Ba2Sr4Ir2PtO15 (P-1) / ML-hybrid DFT (HSE06) / estimated VBM–CBM gap: 1.0 eV